## C$_{14}$H$_{12}$Cl$_{2}$N$_{2}$ (#15)
ML-r²SCAN+SOC results
conduction-band spin splitting: 0.0 meV

## Au2 Dy1 Ge2 (#139)
ML-DFT (r2SCAN) results
absorption cross section per particle volume (C$_{abs}$/V) for a small sphere immersed in water, 700 to 1350 nm: 5.63 μm²/μm³

## Ca3SnI8 (C2)
ML-r²SCAN+rVV10 shifted to the HSE06 gap results
predicted onset energy in excess of the band gap E$_{g}$: 0.127 eV

## Au1 Ga1 Rh2 (#123)
ML-DFT (r2SCAN) results
real permittivity ε′ at 633 nm: -2.2

## B3 Bi9 Hf2 O35 Pt2 Se3 (#1)
ML-DFT (r2SCAN) results
max. polar LO freq.: 1155 cm⁻¹

## Ac2 Er1 I1 O4 (#123)
ML-DFT (r2SCAN) results
ab-plane hole mass: 0.92 m_e

## C$_{14}$H$_{14}$CdV$_{2}$Se$_{5}$S$_{2}$ (#15)
ML-r²SCAN+rVV10 shifted to the HSE06 gap results
ideal PCE at 0.5 μm absorber thickness (direct transitions only): 15.5 %

## B1 Ir2 Ta1 (#139)
ML-DFT (r2SCAN) results
imaginary dielectric function ε$_{2}$ (interband only) at 0.5 eV: 31.7

## C6H18TaHgN4S5Sb2 (P-1)
ML-r²SCAN+rVV10 results
cohesive energy (E$_{coh}$): 3.98 eV atom⁻¹

## Au1 Ru3 Sc2 (#166)
ML-DFT (r2SCAN) results
logarithmic volume derivative of the magnetic moment: 4.50

## CsIr4O8 (I4/m)
ML-DFT (r2SCAN) results
ρλ along the most favorable axis: 37.6 ×10⁻¹⁶ Ω m²

## Ba2 Bi2 Ca1 (#164)
ML-r²SCAN+rVV10 results
ZPVE: 15.0 meV/atom

## Be1 O3 Si1 (#221), silicon vacancy (V$_{Si}$), optimal growth conditions for forming the defect
ML-r²SCAN with HSE06 band edges results
remark: further charges may be stable
defect formation energy at the valence band maximum (q = 0): 6.48 eV

## a-Co$_{0.76}$Hf$_{0.09}$B$_{0.15}$
ML-DFT (r2SCAN) results
remark: a learned potential made the glass
average nearest-neighbor bond length: 2.488 Å

## Ba3 Ho2 Mg2 O10 Pt1 (#12)
ML-hybrid DFT (HSE06) results
remark: 4f levels left out
predicted fundamental gap including spin–orbit effects: 4.11 eV

## Ga1 In9 Mg2 (#123)
ML-DFT (r2SCAN) results
longitudinal wave speed c$_{L}$: 2.84 km/s

## Sc7In3 (P21/m)
ML-DFT (r2SCAN) results
volumetric mass density: 4.71 g/cm3

## Ba2NiAsO (P21/m)
ML-r²SCAN+rVV10 results
C$_{66}$: 24.5 GPa

## Ni6 Pt5 Ru1 (#71)
ML-DFT (r2SCAN) results
largest intraband plasma frequency: 5.46 eV

## Fe8 Pt3 V9 (#38)
ML-DFT (r2SCAN) results
C$_{12}$: 107 GPa

## BInSb4 (P2/m)
ML-DFT (r2SCAN) results
DOS at the Fermi level: 0.210 per eV per atom

## RbTl2LaCl6 (R-3)
ML-r²SCAN+rVV10 results
hole effective mass along the c axis: 4.8 m_e

## Ba1 Ir1 O5 Sr2 (#71)
ML-DFT (r2SCAN) results
C$_{13}$: 70 GPa

## Sr$_{2}$TiO$_{4}$(001) covered by Ta(110)
ML-r²SCAN+rVV10 results
remark: this method failed a lab check
equilibrium wetting angle θ$_{eq}$: 117 °